Machine-learning estimates for materials that may not exist (not calculations):

ML-r2SCAN+rVV10 with HSE06 band edges gives P42/mnm IrO2(101) on P-3m1 Ba3MgNb2O9(0001) (remark: this method failed a lab check) a Φ$_{Bn}$ of 2.05 eV.